Learned estimates of DFT results for real and hypothetical materials.

| formula | space group | functional | electron-phonon resistivity at 300 K [μΩ cm] |
|---|---|---|---|
| YFePd4 | F-43m, no. 216 | ML-r2SCAN meta-GGA | 30.9 |
| Pd3Bi | I4/mmm | ML-r2SCAN meta-GGA | 17.5 |
| YIn3 | P63/mmc | ML-r2SCAN meta-GGA | 18.7 |
| SrPd2Bi2 | P21/m | ML-r2SCAN meta-GGA | 41.5 |
| LaMnNiGeSi | F-43m, no. 216 | ML-r2SCAN meta-GGA | 64 |
| Sc2GaSi | R3m, no. 160 | ML-PBEsol with spin–orbit coupling | 45.0 |
| HfPaCoRh | P4/mmm, no. 123 | ML-r2SCAN meta-GGA | 20.7 |
| LiRe3Tc6Pt2 | P3m1, no. 156 | ML-r2SCAN meta-GGA | 39.5 |
| Ta7Re4B4 | Immm, no. 71 | ML-DFT (PBEsol) | 30.8 |
| Hf3S | I-43d | ML-PBEsol with spin–orbit coupling | 154 |
| Sc3Ru3HfP2 | I41md, no. 109 | ML-DFT (PBEsol) | 32.0 |
| GdCoNiGe2 | F-43m, no. 216 | ML-DFT (PBEsol) | 22.6 |
| GaOsSi | I4/mmm | ML-PBEsol with spin–orbit coupling | 25.6 |
| ErCo2Si2 | I4/mmm | ML-r2SCAN meta-GGA | 12.8 |
| CdGe2Se2 | P-3m1 | ML-DFT (PBEsol) | 65 |
| Y6As5Os3S7 | Pmmm, no. 47 | ML-PBEsol with spin–orbit coupling | 58 |
| PaOsCuSi2 | I-4m2, no. 119 | ML-r2SCAN meta-GGA | 41.0 |
| Ag3Al | P-6m2, no. 187 | ML-r2SCAN meta-GGA | 5.5 |
| ordered InFeIrSe3.75S1.25 | R-3m, no. 166 | ML-r2SCAN meta-GGA | 151 |
| Ho3Cu4Rh4 | I212121 | ML-r2SCAN meta-GGA | 30.2 |
| Y5Pd4 | Cmce, no. 64 | ML-r2SCAN meta-GGA | 75 |
| Ca3Y2In6FeAg3 | P3m1, no. 156 | ML-r2SCAN meta-GGA | 55 |
| Cr2NH2 | P-3m1 | ML-r2SCAN meta-GGA | 23.4 |
| V2CoN | R-3m, no. 166 | ML-DFT (PBEsol) | 42.0 |
| ZrW | P-3m1 | ML-r2SCAN meta-GGA | 31.4 |
| CuTe | P-3m1 | ML-DFT (PBEsol) | 29.4 |
| SrY6Zr6B3N10 | P21/m, no. 11 | ML-r2SCAN meta-GGA | 45.8 |
| WIr3 | P-6m2, no. 187 | ML-r2SCAN meta-GGA | 14.6 |
| NiSb4Pt | I4/m, no. 87 | ML-r2SCAN meta-GGA | 27.8 |
| Sr2YHg9 | Pbcm, no. 57 | ML-r2SCAN meta-GGA | 58 |
| Y6Ru5Au | Immm, no. 71 | ML-r2SCAN meta-GGA | 7.9 |
| AuSb2As | Pmm2, no. 25 | ML-r2SCAN meta-GGA | 15.9 |